# A fitted model's guesses for known or invented materials (not calculations)

Compound  Functional  Remark  Result
AlP0.25Sb0.75/Ga0.6875In0.3125As, coherently strained to (001)-oriented In0.1875Al0.8125P  ML-HSE06+SOC  this method failed a lab check  valence band offset (AlSb0.75P0.25 relative to In0.3125Ga0.6875As) 0.25 eV
ZnO/Zn0.8125Mg0.1875O, coherently strained to (0001)-oriented Al0.3125Ga0.6875N  ML-HSE06+SOC  this method failed a lab check  valence band offset (ZnO relative to Mg0.1875Zn0.8125O) 0.16 eV
Ga0.875Al0.125N/In0.0625Al0.75Ga0.1875N, coherently strained to (0001)-oriented Mg0.375Zn0.625O  ML-HSE06+SOC  this method failed a lab check  valence band offset (Al0.125Ga0.875N relative to In0.0625Al0.75Ga0.1875N) 0.31 eV
MgTe0.9375S0.0625/Hg0.375Cd0.625S0.25Te0.75, coherently strained to (001)-oriented CdTe  ML-HSE06+SOC  this method failed a lab check  valence band offset (MgS0.0625Te0.9375 relative to Hg0.375Cd0.625S0.25Te0.75) -0.68 eV
Si0.5Ge0.375Sn0.125/Si0.375Ge0.59375Sn0.03125, coherently strained to (110)-oriented GaAs  ML-HSE06+SOC  this method failed a lab check  valence band offset (Si0.5Ge0.375Sn0.125 relative to Si0.375Ge0.59375Sn0.03125) 0.03 eV
Ga0.375In0.625As/Al0.5625In0.4375As, coherently strained to (001)-oriented Ge  ML-HSE06+SOC  this method failed a lab check  valence band offset (In0.625Ga0.375As relative to In0.4375Al0.5625As) 0.38 eV
Ga0.3125Al0.6875As/InSb0.1875As0.8125, coherently strained to (001)-oriented MgSe  ML-HSE06+SOC  this method failed a lab check  valence band offset (Al0.6875Ga0.3125As relative to InAs0.8125Sb0.1875) -0.63 eV
AlSb/In0.8125Al0.1875As0.6875Sb0.3125, coherently strained to (110)-oriented InP  ML-HSE06+SOC  this method failed a lab check  valence band offset (AlSb relative to In0.8125Al0.1875As0.6875Sb0.3125) 0.03 eV
AlP0.5625As0.4375/GaP0.4375As0.5625, coherently strained to (001)-oriented GaP0.625Sb0.375  ML-HSE06+SOC  this method failed a lab check  valence band offset (AlAs0.4375P0.5625 relative to GaAs0.5625P0.4375) -0.63 eV
AlAs0.5Sb0.5/AlAs on MgS0.5Te0.5(110)  ML-HSE06+SOC  this method failed a lab check  valence band offset (AlAs0.5Sb0.5 relative to AlAs) 0.36 eV
In0.5625Ga0.4375As/InAs on InP(110)  ML-HSE06+SOC  this method failed a lab check  valence band offset (In0.5625Ga0.4375As relative to InAs) -0.18 eV
Zn0.6875Cd0.3125Se/MgSe on Zn0.125Cd0.875Se(001)  ML-HSE06+SOC  this method failed a lab check  valence band offset (Zn0.6875Cd0.3125Se relative to MgSe) 0.94 eV
In0.125Ga0.875As0.6875P0.3125/Ge0.9375Si0.0625, coherently strained to (110)-oriented GaAs  ML-HSE06+SOC  this method failed a lab check  valence band offset (In0.125Ga0.875As0.6875P0.3125 relative to Si0.0625Ge0.9375) -0.64 eV
InAs0.875Sb0.125/In0.25Al0.75Sb on Hg0.3125Mg0.6875Te(001)  ML-HSE06+SOC  this method failed a lab check  valence band offset (InAs0.875Sb0.125 relative to In0.25Al0.75Sb) -0.01 eV
AlAs/Al0.0625In0.9375P, coherently strained to (001)-oriented InP  ML-HSE06+SOC  this method failed a lab check  valence band offset (AlAs relative to In0.9375Al0.0625P) 0.10 eV
In0.75Ga0.25As0.75Sb0.25/In0.6875Ga0.3125As0.5625Sb0.4375, coherently strained to (001)-oriented InAs  ML-HSE06+SOC  this method failed a lab check  valence band offset (In0.75Ga0.25As0.75Sb0.25 relative to In0.6875Ga0.3125As0.5625Sb0.4375) -0.13 eV
In0.5Al0.4375Ga0.0625As/In0.5Al0.5As0.4375P0.5625 on GaAs(001)  ML-HSE06+SOC  this method failed a lab check  valence band offset (In0.5Al0.4375Ga0.0625As relative to In0.5Al0.5As0.4375P0.5625) 0.37 eV
Cd0.375Hg0.625Te/MgTe0.75Se0.25, coherently strained to (110)-oriented CdTe  ML-HSE06+SOC  this method failed a lab check  valence band offset (Hg0.625Cd0.375Te relative to MgSe0.25Te0.75) 0.97 eV
GaN/Mg0.25Zn0.75O on GaN(0001)  ML-HSE06+SOC  this method failed a lab check  valence band offset (GaN relative to Mg0.25Zn0.75O) 0.13 eV
Al0.1875Ga0.8125As0.75P0.25/In0.4375Al0.4375Ga0.125As0.0625P0.9375, coherently strained to (001)-oriented In0.6875Al0.3125P  ML-HSE06+SOC  this method failed a lab check  valence band offset (Al0.1875Ga0.8125As0.75P0.25 relative to In0.4375Al0.4375Ga0.125As0.0625P0.9375) 0.51 eV
Ga0.5625Al0.4375Sb/AlSb0.8125As0.1875, coherently strained to (001)-oriented Al0.3125Ga0.6875Sb  ML-HSE06+SOC  this method failed a lab check  valence band offset (Al0.4375Ga0.5625Sb relative to AlAs0.1875Sb0.8125) 0.32 eV
GaAs/Al0.125Ga0.875As0.5625Sb0.4375, coherently strained to (001)-oriented InP  ML-HSE06+SOC  this method failed a lab check  valence band offset (GaAs relative to Al0.125Ga0.875As0.5625Sb0.4375) -0.13 eV
Ge0.75Si0.25/Sn0.125Si0.875, coherently strained to (001)-oriented Si0.5Ge0.5  ML-HSE06+SOC  this method failed a lab check  valence band offset (Si0.25Ge0.75 relative to Si0.875Sn0.125) 0.29 eV
Al0.1875In0.8125As/AlSb0.5625As0.4375, coherently strained to (001)-oriented InP  ML-HSE06+SOC  this method failed a lab check  valence band offset (In0.8125Al0.1875As relative to AlAs0.4375Sb0.5625) -0.07 eV